Learned estimates of DFT results (not first-principles results)

We ran ML-DFT-HSE06 on Sm2Tl2Te5SeS12 [P2_1] (remark: 4f levels left out) and found that its estimated minimum vertical band gap in the presence of SOC is 1.6 eV.

When LaScTiO5 [P-1] is calculated with ML-DFT-r2SCAN, the estimated minimum vertical band gap in the presence of SOC is 3.8 eV.

We ran ML-DFT-r2SCAN on ZnCePa2O8 [I-4m2] and found that its estimated minimum vertical band gap in the presence of SOC is 2.0 eV.

When Cs2RbMgBr5 [C2/c] is calculated with ML-DFT-HSE06, the estimated minimum vertical band gap in the presence of SOC is 5.0 eV.

We ran ML-DFT-HSE06 on Cs2ScBiTe4 [P2/m] and found that its estimated minimum vertical band gap in the presence of SOC is 1.3 eV.

We ran ML-r²SCAN+rVV10 on Li2LaBiS4 [P2/m] and found that its estimated minimum vertical band gap in the presence of SOC is 1.9 eV.

When Ca6Bi3As [P21/c] is calculated with ML-DFT-HSE06, the estimated minimum vertical band gap in the presence of SOC is 0.8 eV.

When Ba2Nb2TeO10 [Pbca] is calculated with ML-DFT-r2SCAN, the estimated minimum vertical band gap in the presence of SOC is 3.8 eV.

We ran ML-DFT-r2SCAN on BaCd2O3 [P-3m1] and found that its estimated minimum vertical band gap in the presence of SOC is 1.4 eV.

We ran ML-DFT-HSE06 on Sr7W4O19 [C2/m] and found that its estimated minimum vertical band gap in the presence of SOC is 4.1 eV.

We ran ML-DFT-HSE06 on Sr2CeFe2Se5 [P2_1] and found that its estimated minimum vertical band gap in the presence of SOC is 1.7 eV.

We ran ML-DFT-HSE06 on Sr3CdSe4 [P4/mmm] and found that its estimated minimum vertical band gap in the presence of SOC is 1.8 eV.

When LaWN3 [C2/m] is calculated with ML-DFT-r2SCAN, the estimated minimum vertical band gap in the presence of SOC is 2.0 eV.

We ran ML-DFT-r2SCAN on TlSc(TeO3)2 [R-3] and found that its estimated minimum vertical band gap in the presence of SOC is 3.4 eV.

We ran ML-r²SCAN+rVV10 on Rb2Li2HfTe4 [C222] and found that its estimated minimum vertical band gap in the presence of SOC is 2.1 eV.

When Li2HfTeO6 [C2] is calculated with ML-DFT-r2SCAN, the estimated minimum vertical band gap in the presence of SOC is 3.9 eV.

When NaCeTlBr2Cl2F2 [P1] is calculated with ML-DFT-HSE06, the estimated minimum vertical band gap in the presence of SOC is 1.9 eV.

When ZnLaCuTe3 [Cmcm] is calculated with ML-r²SCAN+rVV10, the estimated minimum vertical band gap in the presence of SOC is 0.9 eV.

We ran ML-DFT-HSE06 on SbRh(SeO3)3 [P2_12_12_1] and found that its estimated minimum vertical band gap in the presence of SOC is 3.2 eV.

When CaSnSe2 [P21/m] is calculated with ML-DFT-HSE06, the estimated minimum vertical band gap in the presence of SOC is 0.7 eV.

When Na3MnSc3O8 [R-3m] is calculated with ML-DFT-HSE06, the estimated minimum vertical band gap in the presence of SOC is 3.9 eV.

When BiNiHoSe3 [P2_1/m] is calculated with ML-r²SCAN+rVV10 (remark: 4f levels left out), the estimated minimum vertical band gap in the presence of SOC is 0.4 eV.

We ran ML-DFT-r2SCAN on FrCuF4 [P4/mbm] and found that its estimated minimum vertical band gap in the presence of SOC is 1.5 eV.

When Si2FS2 [Cc] is calculated with ML-DFT-HSE06, the estimated minimum vertical band gap in the presence of SOC is 2.9 eV.